Calculated results with some random noise added

1. c-Si, nearest-neighbour pair of Co at an interstitial site and In occupying one Si site: approximate HSE06 complex binding energy with E_F at mid-gap 0.52 eV
2. zincite (ZnO), Al_Zn-Mg_Zn pair: approximate HSE06 reaction energy gain for Al_Zn(+1) + Mg_Zn(0) → Al_Zn–Mg_Zn(+1) 0.13 eV
3. hexagonal La2O3, Ge_La-Ge_La complex: approximate HSE06 +2/0 level relative to the VBM 2.47 eV
4. monoclinic HfO2, Lu atom occupying a Hf site paired with Lu replacing a Hf atom: approximate HSE06 (remark: the host may rearrange around Lu_Hf–Lu_Hf(+1); a lower state of Lu_Hf–Lu_Hf(+1) may be missing) binding energy (positive if they attract) (Lu_Hf(0) + Lu_Hf(+1) → Lu_Hf–Lu_Hf(+1)) 1.49 eV
5. 4H-SiC, Mg on Si's site next to interstitial C: approximate HSE06 (remark: Mg_Si–C_i can rearrange into a lower defect) binding energy (positive if they attract) (Mg_Si(-1) + C_i(+2) → Mg_Si–C_i(+1)) 2.63 eV
6. α-Al2O3, first-neighbour pair formed by Ca on the Al sublattice and one Hf atom in place of a host Al atom: approximate HSE06 (remark: some electrons of Hf_Al(-2) may be the host's own) binding energy for E_F pinned at the conduction band's bottom -0.32 eV
7. alpha-Ge, N_Ge-H_i complex: approximate HSE06 neutral complex dissociation energy 2.83 eV
8. wurtzite AlN, Si_Al-Si_Al pair: approximate HSE06 binding energy at E_F = mid-gap -0.26 eV
9. wurtzite GaN, Be_Ga-Mn_Ga pair: approximate HSE06 binding energy (positive if they attract) (Be_Ga(-1) + Mn_Ga(0) → Be_Ga–Mn_Ga(-1)) 0.09 eV
10. quartz-type GeO2, Y_Ge-Y_Ge pair: approximate HSE06 (remark: Y_Ge can rearrange into a lower defect) reaction energy gain for Y_Ge(0) + Y_Ge(0) → Y_Ge–Y_Ge(0) 2.57 eV
11. Hf0.5Zr0.5O2 in hafnia's polar orthorhombic form, with Hf and Zr in alternate (001) planes, La at a site normally held by Hf and a single Si atom replacing Hf on neighbouring sites: approximate HSE06 binding energy (positive if they attract) (La_Hf(-1) + Si_Hf(+1) → La_Hf–Si_Hf(0)) 0.61 eV
12. 2H-WS2 (P63/mmc), C_S-Mo_W complex: approximate HSE06 0/-1 ionization level above the VBM 0.75 eV